Estimated by a model fitted to DFT

- HfZrO4 (Pc), nearest-neighbour configuration of the N_O substitutional defect and Mg substituting for Zr, an ordered alloy: ML-predicted HSE06 (remark: shallow levels aren't counted) thermodynamic charge transition level (0/-1) from the valence band 2.45 eV
- rutile GeO2, interstitial H next to the Ag_Ge substitutional defect: ML-predicted HSE06 (remark: shallow levels aren't counted) position of the +1/0 level above the VBM 0.53 eV
- monoclinic HfO2, nearest-neighbor pair of interstitial O and an extra, interstitial Cu atom: ML-predicted HSE06 (remark: shallow levels aren't counted) transition level for 0/-1 relative to the VBM 2.96 eV
- silicon, interstitial Cr next to interstitial O: surrogate HSE06 (remark: shallow levels aren't counted) transition level for +1/0 relative to the VBM 1.13 eV
- wurtzite GaN (P63mc), substitutional Y on the Ga site paired with P occupying one N site at nearest-neighbour distance: estimated HSE06 (remark: shallow levels aren't counted) thermodynamic charge transition level (+1/0) from the valence band 0.42 eV
- alpha-Al2O3 (R-3c), Zr on Al's site next to interstitial Fe: estimated HSE06 (remark: shallow levels aren't counted) transition level above valence band (0/-1) 7.14 eV
- h-BN (P63/mmc), N_B-Co_i complex: ML-HSE06 (remark: shallow levels aren't counted) (+1/0) level measured from the valence band maximum 3.55 eV
- zinc-blende BAs, first-neighbour pair formed by Si at a site normally held by B and Sn at a site normally held by B: ML-predicted HSE06 (remark: shallow levels aren't counted) thermodynamic charge transition level (+1/0) from the valence band 1.81 eV
- wurtzite BeO, C on O's site next to interstitial Be: ML-HSE06 (remark: shallow levels aren't counted) E(+1/0) − E_VBM 3.45 eV
- α-quartz SiO2, extra H atom between lattice sites in the first coordination shell of P at a site normally held by Si: ML-HSE06 (remark: shallow levels aren't counted) E(0/-2) − E_VBM 7.21 eV
- 4H-SiC (P6₃mc, hexagonal), phosphorus on the carbon site adjacent to vanadium on the carbon site: estimated HSE06 (remark: shallow levels aren't counted) charge-state transition level (+1/0) referenced to the VBM 2.29 eV
- SiGe, ordered as zinc blende (the real alloy is random), Bi_Si-Be_i complex: ML-HSE06 (remark: shallow levels aren't counted) +1/-1 thermodynamic level (from VBM) 1.02 eV
- beta-Si3N4 (P63/m), Be on the Si sublattice and substitutional Cd on the Si site on neighbouring sites: ML-HSE06 (remark: shallow levels aren't counted) energy of the +1/0 transition above the valence band top 0.02 eV
- hafnon, HfSiO4, Al on Hf's site next to interstitial Cu: surrogate HSE06 (remark: shallow levels aren't counted) transition level above valence band (+1/0) 3.01 eV
- wurtzite ZnO, 1NN complex of Se substituting for O with a vacant O site: estimated HSE06 (remark: shallow levels aren't counted) transition level above valence band (+2/0) 1.63 eV
- bulk 2H-MoS2, nearest-neighbour configuration of the F_S substitutional defect and Be on the Mo sublattice: estimated HSE06 (remark: shallow levels aren't counted) transition level above valence band (-1/-2) 0.74 eV
- β-Ga2O3, Li in place of one Ga atom paired with an O interstitial: surrogate HSE06 (remark: shallow levels aren't counted) E(+1/0) − E_VBM 1.24 eV
- cubic Sc2O3 (Ia-3), complex of Te on the O site and a V_O vacancy: surrogate HSE06 (remark: shallow levels aren't counted) ε(+2/+1) referenced to the valence band edge 3.88 eV
- monoclinic ZrO2, Al_Zr-Ta_Zr complex: estimated HSE06 (remark: shallow levels aren't counted) transition level above valence band (+1/0) 0.71 eV
- zinc-blende GaAs, complex of Ti on the Ga site and the Ga vacancy: ML-HSE06 (remark: shallow levels aren't counted) ε(0/-1) − E_V 0.19 eV
- bixbyite In2O3 (Ia-3), Mn at an interstitial site directly beside an extra Be atom between lattice sites: ML-HSE06 (remark: shallow levels aren't counted) +5/+4 level relative to the VBM 0.87 eV
- diamond, interstitial hydrogen next to an extra, interstitial lithium atom: ML-predicted HSE06 (remark: shallow levels aren't counted) transition level above valence band (+1/0) 1.86 eV
- zinc-blende AlAs (F-43m), Si on Al's site next to interstitial Na: ML-estimated HSE06 (remark: shallow levels aren't counted) ε(+2/0) referenced to the valence band edge 1.84 eV
- tetragonal SrTiO3, single Sn atom replacing Sr directly beside N at a site normally held by O: estimated HSE06 (remark: shallow levels aren't counted) ε(+5/+4) above the valence band maximum 1.52 eV
- 2H-WS2 (P63/mmc), nearest-neighbor pair of Sn replacing a W atom and Re in place of one W atom: ML-predicted HSE06 (remark: shallow levels aren't counted) E(0/-1) − E_VBM 0.11 eV
- α-Ge, V_Ge-Cl_i complex: ML-estimated HSE06 (remark: shallow levels aren't counted) transition level above valence band (-1/-2) 0.56 eV
- cuprite (Cu2O), complex of Ge in place of one Cu atom and a Mn atom at an interstitial site: ML-HSE06 (remark: shallow levels aren't counted) energy of the +1/0 transition above the valence band top 1.36 eV
- Si2N2O (Cmc21), complex of interstitial Li and a vacancy left by a missing N atom at nearest-neighbour separation: ML-estimated HSE06 (remark: shallow levels aren't counted) energy of the +2/+1 transition above the valence band top 1.85 eV
- zinc-blende GaP, complex of yttrium replacing a gallium atom and a carbon interstitial: ML-predicted HSE06 (remark: shallow levels aren't counted) thermodynamic charge transition level (-1/-2) from the valence band 1.72 eV
- rutile SnO2 (P42/mnm), first-neighbour pair formed by a single Be interstitial and Mg at a site normally held by Sn: estimated HSE06 (remark: shallow levels aren't counted) energy of the +2/+1 transition above the valence band top 0.02 eV
- bulk 2H-WSe2, complex of Hf at a site normally held by W and the O_Se substitutional defect at nearest-neighbour separation: surrogate HSE06 (remark: shallow levels aren't counted) ε(-1/-2) referenced to the valence band edge 0.64 eV
- bixbyite Y2O3, copper substituting for yttrium paired with a Ti_Y substitution: ML-HSE06 (remark: shallow levels aren't counted) ε(-2/-3) above the valence band maximum 5.43 eV